# Estimates from a network trained on simulations for known or invented materials

According to ML-r2SCAN meta-GGA, amorphous Nb73Co11Si16 (remark: a learned potential made the glass; the modulus is about 15% above a fully relaxed glass's) has a Young's modulus E of 147 GPa.

According to ML-r2SCAN+rVV10, amorphous 72.5TiO2·9.9Ta2O5·17.6BaO (remark: a learned potential made the glass) has a Young's modulus E of 94 GPa.